## Ti3PdRh3Au [R-3m]
ML-r²SCAN results
plasma frequency: 3.20 eV